Output of a DFT surrogate for known or invented materials

ML-r²SCAN+rVV10 and r²SCAN predicts that MgIn₂Te₂Se₂ (C2) has a hole-polaron mass m_pol of 0.54 m_0.
ML-DFT (r2SCAN) predicts that CaMgSn2P4 (I-4) has a hole-polaron mass m_pol of 0.56 m_0.
ML-r²SCAN+rVV10 and r²SCAN gives AgBiGeTe₄ (I4̄) a hole-polaron mass m_pol of 0.47 m_0.
ML-DFT (r2SCAN) gives Li₂Sc₆S₃O₈ (Pnnm) a hole-polaron mass m_pol of 2.53 m_0.